According to ML-r2SCAN, CoZr deposited on amorphous SiO₂ (remark: a learned potential made the glass) has an ideal work of separation with unrelaxed surfaces of 2.19 J/m^2.
According to ML-r2SCAN, crystalline Re3Ti on amorphous Al2O3 with 2 O/nm² between them (remark: a learned potential made the glass) has an ideal work of separation with unrelaxed surfaces of 2.43 J/m^2.